At the ML-r2SCAN meta-GGA level, the (0 1 1) facet of monoclinic BiAsO4 (bismuth arsenate) (P21/c) shows an ionization energy of 7.69 eV.
According to ML-r2SCAN meta-GGA, a tetragonal SrZnPF(1 0 2) slab (P4/nmm) has an ionization energy of 3.62 eV.
According to ML-r2SCAN+rVV10, a cubic Ca3ZnSe4(1 0 0) slab (P-43m) has an ionization energy of 5.25 eV.
At the ML-r2SCAN meta-GGA level, the (1 0 0) facet of cubic InN (indium nitride) (Fm-3c) shows an ionization energy of 4.59 eV.
According to ML-r2SCAN meta-GGA, the (100) surface of Re3HSe4 (C2/m) has an ionization energy of 5.54 eV.
According to ML-r2SCAN+rVV10, the (102) surface of Mg2TeSe (I-42d) has an ionization energy of 6.13 eV.
According to ML-r2SCAN+rVV10, a triclinic HfTiSiSnC2N2(0 1 1) slab (P1) has an ionization energy of 4.63 eV.
According to ML-r2SCAN meta-GGA, an orthorhombic AgCd2InSe4(0 1 0) slab (Pmn21) has an ionization energy of 5.80 eV.